Surrogate-model predictions

We ran ML-estimated HSE on the Mo_C-P_Si complex in 4H-SiC (remark: shallow levels aren't counted) and found that its acceptor level (0/-) above Ev is 3.13 eV.